Estimates, from a fitted model

The ML-estimated band gap of BiEu₃O₉S is 2.92 eV.
The ML-estimated band gap of Ru₀.₉Zr₀.₁S₂ is 1.27 eV.
The ML-estimated band gap of GeLi₂PbSe₄ is 1.55 eV.
The ML-estimated band gap of Si₂P₀.₉₇Bi₀.₀₃Cl₅ is 5.29 eV.